In place of calculations or measurements, all entries below give a machine-learned model's estimate of what the named method would yield. Some random noise has been added.

Density functional theory with ML-HSE06 puts the pair stabilization energy (energy saved by combining two neutral defects into a neutral complex) for a complex of substitutional C on the Ge site and substitutional Br on the Si site at nearest-neighbour separation in SiGe at about 1.8 eV.
If you need the binding energy for a single Ti interstitial and substitutional Ge on the Si site side by side in Si (remark: all defects neutral), ML-HSE06 gives 0.2 eV.
For the dopant-decorated vacancy Si3V in germanium with a single W interstitial attached, the incremental binding energy (separate cluster and interstitial minus the combined complex, all neutral) at the ML-HSE06 level of theory is 4.2 eV.
At the ML-HSE06 level, the interstitial-to-cluster binding energy for an extra Mo atom between lattice sites attached to a single C3V defect in germanium (remark: all defects neutral) is 4.6 eV.
Estimated binding energy for a pair of adjacent defects in silicon comprising Al substituting for Si and substitutional Be (remark: all defects neutral) (ML-HSE06): 0.3 eV.
When SiGe, ordered as zinc blende (the real alloy is random) containing a single Ag interstitial and Zr substituting for Ge as nearest neighbours is treated with ML-HSE06, the pair dissociation energy (energy needed to split the neutral pair into isolated neutral defects) is about 2.2 eV.
Entry for the vacancy-dopant cluster Ga4V in silicon with a single Co interstitial attached: ML-HSE06 trap binding energy (last interstitial only, all species neutral, positive if trapped) = 2.1 eV.
Note that the ML-HSE06 pair binding energy (neutral charge states, negative if unbound) for Te occupying one Si site and a single Ti interstitial in adjacent positions in the Si lattice is 0.4 eV.
Applied to the complex formed when interstitial Na joins the vacancy-dopant cluster BiV in silicon (remark: all defects neutral), ML-HSE06 gives the binding energy of the added interstitial as about 1.63 eV.
ML-HSE06 predicts the binding energy (cost of moving the two defects far apart, all species neutral) for the nearest-neighbour pair of one Sr atom in place of a host Ge atom and N at an interstitial site in SiGe to be about 2.7 eV.
The pair stabilization energy (energy saved by combining two neutral defects into a neutral complex) for one S atom in place of a host Ge atom paired with the Mg_Si substitutional defect at nearest-neighbour distance in SiGe (F-43m), according to ML-HSE06, is 2.53 eV.
If ML-HSE06 is used for Li on the Si sublattice next to the Zr_i defect in SiGe, the resulting pair binding energy (energy of the isolated neutral defects minus that of the neutral pair) is 2.50 eV.
We consider an interstitial Fe atom and the N_i defect side by side in Si (Fd-3m), for which the ML-HSE06 pair binding strength (energy by which the neutral pair lies below its separate neutral constituents) is about 1.6 eV.
